Formula; Symmetry; Case; Method; Remark; Result
RbK₂GdNb₂O₈; No. 164; temperature: 300; ML-r2SCAN; -; Tr(κL)/3 of the isotopically pure material at 300 K (BTE, r2SCAN functional) 1.13 W m⁻¹ K⁻¹
K3PtHS2O6Cl2; Cmc21; -; ML-HSE06; -; predicted band-gap energy 4.30 eV
amorphous Co55Zr31Al14 oxide; -; -; ML-r²SCAN+rVV10; a learned potential made the glass; Young's modulus of elasticity 122 GPa
Fm-3m RbBr(110) on Fm-3m Cu(100), fit 2; -; -; ML-r²SCAN+rVV10; this method failed a lab check; work of interfacial separation 0.56 J/m²
Pm-3m Ca3PN(110) on R-3m Sb2Te3(0001); -; -; ML-r²SCAN+rVV10 with HSE06 band edges; -; VBO (film − the substrate) 0.51 eV
β-Ga₂O₃ (100)–Zr₂Si interface; -; -; ML-r2SCAN; -; interface energy -2.93 J/m²
(001)-oriented Sc₂NiSi surface; No. 11; -; ML-r2SCAN; -; work function Φ 2.78 eV
ZrNb2C2; Immm; C and Nb on each other's sites, charge: 0; ML-r2SCAN; -; defect formation energy E_form of a closely spaced antisite pair 11.37 eV